formula  method  result
half-Heusler LiZnP(110) on orthorhombic InGaN2(100) [wurtzite (11-20)]  ML-r2SCAN+rVV10 with HSE06 band edges  valence-band offset (LiZnP minus InGaN2) 0.91 eV
cubic PbS(100) on hexagonal ZnO(0001)A, coincidence cell 2  ML-r2SCAN+rVV10 with HSE06 band edges  valence-band offset (PbS minus ZnO) 2.17 eV
trigonal MgCl2(0001) on post-perovskite CaPtO3(110)  ML-r2SCAN+rVV10 with HSE06 band edges  valence-band offset (MgCl2 minus CaPtO3) -3.28 eV
Fm-3m PbSe(100) on P-3m1 Ag2BaS2(10-11)  ML-r2SCAN+rVV10 with HSE06 band edges  valence-band offset (PbSe minus Ag2BaS2) 0.81 eV
orthorhombic ScAlN2(110) [wurtzite (10-10)] on rhombohedral Bi2Te2S(0001)  ML-r2SCAN+rVV10 with HSE06 band edges  valence-band offset (ScAlN2 minus Bi2Te2S) -0.14 eV
cubic CuBr(110) on wurtz-stannite AgCd2GaS4(100)  ML-r2SCAN+rVV10 with HSE06 band edges  valence-band offset (CuBr minus AgCd2GaS4) 0.82 eV
monoclinic HfS3(001) on anti-Ruddlesden-Popper Ca4P2O(001), coincidence cell 2  ML-r2SCAN+rVV10 with HSE06 band edges  valence-band offset (HfS3 minus Ca4P2O) -1.25 eV
cubic TiCoSb(110) on orthorhombic Sr2SnS4(010)  ML-r2SCAN+rVV10 with HSE06 band edges  valence-band offset (TiCoSb minus Sr2SnS4) 1.82 eV
I4/mcm Ba3SiO5(112) on R-3c LaAlO3(11-20)  ML-r2SCAN+rVV10 with HSE06 band edges  valence-band offset (Ba3SiO5 minus LaAlO3) 1.95 eV
orthorhombic SrCO3(001) on SrCrO4(100) [I41/amd]  ML-r2SCAN+rVV10 with HSE06 band edges  valence-band offset (SrCO3 minus SrCrO4) 1.04 eV
orthorhombic SrBi2Ta2O9(100) on orthorhombic LaOS(201)  ML-r2SCAN+rVV10 with HSE06 band edges  valence-band offset (SrBi2Ta2O9 minus LaOS) -2.69 eV
β-YSF(10-10) on hexagonal BN(0001)  ML-r2SCAN+rVV10 with HSE06 band edges  valence-band offset (YSF minus BN) -0.56 eV
cubic PbTe(100) on cubic Si(100)  ML-r2SCAN+rVV10 with HSE06 band edges  valence-band offset (PbTe minus Si) -0.01 eV
trigonal GeO2(10-11) on cubic GaSb(110)  ML-r2SCAN+rVV10 with HSE06 band edges  valence-band offset (GeO2 minus GaSb) -3.96 eV
InSe(0001) [P63/mmc] on orthorhombic TlF3(101)  ML-r2SCAN+rVV10 with HSE06 band edges  valence-band offset (InSe minus TlF3) 3.68 eV
Pnma BaCO3(001) on Fm-3m Li2S(110)  ML-r2SCAN+rVV10 with HSE06 band edges  valence-band offset (BaCO3 minus Li2S) -1.83 eV